Crystal; Space group; Case; Functional; Remark; Result
WB (110) with an Al3Sc (111) overlayer; -; -; ML-r2SCAN+rVV10; this method failed a lab check; work of separation (WoS) 3.03 J/m2
ZrAg2(11-20); #194; -; ML-DFT-r2SCAN; -; work function Φ 4.27 eV
Li4ZnGa2; Cmcm; -; ML-r2SCAN, quasi-harmonic to first order; -; r²SCAN orientation-averaged coefficient of linear thermal expansion at 300 K 30.0 10⁻⁶/K
Fm-3m SnTe(110) on P63/mmc InGaO3(11-20); -; -; ML-r2SCAN+rVV10; this method failed a lab check; work of interfacial separation 0.93 J/m2
PtCu2TeSe2(101); #44; -; ML-DFT-r2SCAN; -; adsorption energy E_ads of H at the r2SCAN level -0.23 eV
In8SbP7; #216; -; ML-r2SCAN+rVV10; -; direction-averaged coefficient of linear thermal expansion (CLTE) at 300 K 4.7 10⁻⁶/K
Zn3RhO4F; #215; -; ML-DFT-r2SCAN; -; valence-band hole effective mass 3.7 m_e
V2O5; C2; -; ML-DFT-r2SCAN; -; r2SCAN high-frequency relative permittivity 4.69
Br in the Cu matrix (T = 900 K); -; -; ML-DFT-r2SCAN; -; GB segregation free energy -1.09 eV
AgZn2AlSe4(001); #121; from the bulk band edges; ML-DFT-HSE06; -; ionisation energy 6.06 eV
Yb3Co(210); #62; -; ML-DFT-r2SCAN; -; work function Φ 2.95 eV
Mg3Al2TeS5; #63; -; ML-DFT-HSE06; -; high-frequency relative permittivity 4.71